A fitted model's guesses for possibly hypothetical materials (not first-principles results)

We ran ML-r2SCAN with HSE06's shift on melt-quenched amorphous 41.2In2O3–34.2B2O3–24.6GeO2 (mol%) (remark: a learned potential made the glass; this method failed a lab check) and found that its estimated Tauc gap is 3.43 eV.
We ran ML-r2SCAN with HSE06's shift on melt-quenched amorphous As18Sb12Se70 (remark: a learned potential made the glass; this method failed a lab check) and found that its estimated Tauc gap is 1.39 eV.
We ran ML-r2SCAN with HSE06's shift on amorphous Hf67La33 oxynitride with 34% N (remark: a learned potential made the glass; this method failed a lab check) and found that its estimated Tauc gap is 3.48 eV.
We ran ML-r2SCAN with HSE06's shift on melt-quenched amorphous Si0.81La0.14Al0.05O1.225N0.453 (remark: a learned potential made the glass; this method failed a lab check) and found that its estimated Tauc gap is 5.36 eV.
We ran ML-r2SCAN with HSE06's shift on melt-quenched amorphous Ag38Ge44Te18 (remark: a learned potential made the glass; this method failed a lab check) and found that its estimated Tauc gap is 0.42 eV.
We ran ML-r2SCAN with HSE06's shift on melt-quenched amorphous AlO0.475N0.683 (remark: a learned potential made the glass; this method failed a lab check) and found that its estimated Tauc gap is 4.01 eV.
We ran ML-r2SCAN with HSE06's shift on amorphous Nb40C26Mg23La11 oxide (remark: a learned potential made the glass; this method failed a lab check) and found that its estimated Tauc gap is 4.49 eV.
We ran ML-r2SCAN with HSE06's shift on melt-quenched amorphous Sb23Te77 (remark: a learned potential made the glass; this method failed a lab check) and found that its estimated Tauc gap is 0.51 eV.
When melt-quenched amorphous Si0.93Zr0.07O0.138N1.241 is calculated with ML-r2SCAN with HSE06's shift (remark: a learned potential made the glass; this method failed a lab check), the estimated Tauc gap is 3.65 eV.
We ran ML-r2SCAN with HSE06's shift on melt-quenched amorphous Si49Ba25Te26 (remark: a learned potential made the glass; this method failed a lab check) and found that its estimated Tauc gap is 1.56 eV.
We ran ML-r2SCAN with HSE06's shift on melt-quenched amorphous Si0.87B0.13O0.793N0.762 (remark: a learned potential made the glass; this method failed a lab check) and found that its estimated Tauc gap is 5.06 eV.
When melt-quenched amorphous 64.7Ta2O5–23.5ZrO2–8.4HfO2–3.4Al2O3 (mol%) is calculated with ML-r2SCAN with HSE06's shift (remark: a learned potential made the glass; this method failed a lab check), the estimated Tauc gap is 4.72 eV.
We ran ML-r2SCAN with HSE06's shift on melt-quenched amorphous 50.4La2O3–49.6SiO2 (mol%) (remark: a learned potential made the glass; this method failed a lab check) and found that its estimated Tauc gap is 5.71 eV.
When melt-quenched amorphous Ge12Te74Se14 is calculated with ML-r2SCAN with HSE06's shift (remark: a learned potential made the glass; this method failed a lab check), the estimated Tauc gap is 0.65 eV.
We ran ML-r2SCAN with HSE06's shift on melt-quenched amorphous 77.3HfO2–22.7P2O5 (mol%) (remark: a learned potential made the glass; this method failed a lab check) and found that its estimated Tauc gap is 5.99 eV.
When melt-quenched amorphous As33Ge13Sb14Se40 is calculated with ML-r2SCAN with HSE06's shift (remark: a learned potential made the glass; this method failed a lab check), the estimated Tauc gap is 1.08 eV.
We ran ML-r2SCAN with HSE06's shift on melt-quenched amorphous As23Se73S4 (remark: a learned potential made the glass; this method failed a lab check) and found that its estimated Tauc gap is 1.52 eV.
We ran ML-r2SCAN with HSE06's shift on melt-quenched amorphous 74.7SiO2–14.9B2O3–10.3ZrO2 (mol%) (remark: a learned potential made the glass; this method failed a lab check) and found that its estimated Tauc gap is 6.32 eV.
We ran ML-r2SCAN with HSE06's shift on melt-quenched amorphous 62.6ZrO2–22.7La2O3–14.7HfO2 (mol%) (remark: a learned potential made the glass; this method failed a lab check) and found that its estimated Tauc gap is 5.22 eV.
We ran ML-r2SCAN with HSE06's shift on amorphous Ge19Zn11Se70 (remark: a learned potential made the glass; this method failed a lab check) and found that its estimated Tauc gap is 1.66 eV.
We ran ML-r2SCAN with HSE06's shift on amorphous Ga75Te25 (remark: a learned potential made the glass; this method failed a lab check) and found that its estimated Tauc gap is 0.76 eV.
We ran ML-r2SCAN with HSE06's shift on melt-quenched amorphous 63ZrO2–20TiO2–17SiO2 (mol%) (remark: a learned potential made the glass; this method failed a lab check) and found that its estimated Tauc gap is 4.48 eV.
We ran ML-r2SCAN with HSE06's shift on melt-quenched amorphous Si0.5Ca0.26Y0.24O1.345N0.183 (remark: a learned potential made the glass; this method failed a lab check) and found that its estimated Tauc gap is 5.35 eV.
We ran ML-r2SCAN with HSE06's shift on melt-quenched amorphous 40.7GeO2–33SiO2–9.9B2O3–16.5ZrO2 (mol%) (remark: a learned potential made the glass; this method failed a lab check) and found that its estimated Tauc gap is 5.73 eV.